Properties predicted by machine learning (not first-principles results)

Calculations on Ge migration by the vacancy mechanism in Ge(NO3)2 (P21/c) (charge: 2, path: the easiest) with ML-HSE06 on a learned potential's paths yield an Em of 1.6 eV.
Calculations on Ba2Al2CuSi6Pd2 (C2/m, no. 12) with ML-r2SCAN, quasi-harmonic to first order yield an average linear CTE at 300 K (r2SCAN) of 13 ppm/°C.
With ML-r2SCAN+U, we obtain for SrCa2Fe10SnO20 (P1) a rigidity modulus of 53 GPa.
With ML-r2SCAN, we obtain for the WRh3/ZnO(0001) contact a specific interface energy γi of 2.0 J/m2.
Calculations on As on Se's site in Ba2HfSe4 (P42/ncm) (in the growth that favours it most) with ML-r2SCAN+rVV10 with HSE06 band edges (remark: further charges may be stable) yield a formation energy (EF = Eg/2) of 1.1 eV.
With ML-r2SCAN, we obtain for Ir3CaRb2O12 (R-3m, no. 166) a B0 of 90 GPa.
With ML-r2SCAN, we obtain for a (210)-oriented surface of Au10YLa4SrBa4 (F-43m, no. 216) a work function φ of 2.6 eV.
With ML-r2SCAN, we obtain for PdRb3H5 (P4/mbm, no. 127) (at T = 300 K) a phonon thermal conductivity of the isotopically pure crystal of 0.9 W/mK.
With ML-HSE06, we obtain for Tl4CuZnBi2 (C2/m) a predicted energy band gap of 0.0 eV.
Calculations on the neutral platinum vacancy (V_Pt) in PtZnSb (F-43m, no. 216) (in the platinum-rich limit) with ML-r2SCAN yield a formation energy E_f of 1.4 eV.
With ML-r2SCAN+rVV10, we obtain for I4/mcm Pt3Ge(112) on I-42d ZnSiAs2(101) (remark: this method failed a lab check) an ideal work of separation of 2.0 J/m2.
With ML-r2SCAN+rVV10 with HSE06 band edges, we obtain for oxygen-site nitrogen (N_O) in ruthenium tetracarbonyl (RuC4O4) (Ibam, no. 72) (at the allowed chemical potentials that minimize its formation energy) (remark: further charges may be stable) a formation energy (EF = Eg/2) of 1.1 eV.